formula, functional, shortest distance across [Å]
LiCl(100) covered by In(101), ML-r²SCAN+rVV10, 3.40